Machine-learning estimates, not calculations

Q: What does ML-HSE06 give for a defect pair of yttrium incorporated on the hafnium sublattice and the lithium interstitial in monoclinic HfO₂?
A: The Eb (energy cost of separating the pair) for neutral pair from neutral constituents is 5.28 eV.

Task: estimate the ML-predicted HSE06 result for Hf on Ga's site next to P on Ga's site in wurtzite GaN (P63mc).
Answer: Eb (energy cost of separating the pair) for (Hf_Ga–P_Ga)³⁺ from Hf_Ga⁺ + P_Ga²⁺ -0.76 eV